Learned estimates of DFT results:

| Crystal | Space group | Case | Theory | Enthalpy of solution from the pure element [eV] |
|---|---|---|---|---|
| hexagonal Hf | P6/mmm, #191 | isolated Pt solute atom | ML-r2SCAN | -1.02 |